Output of a DFT surrogate for possibly hypothetical materials.

When CH$_6$N$_2$OS [P2$_1$/c] is calculated with ML-r2SCAN, the bulk modulus B$_0$ is 15.4 GPa.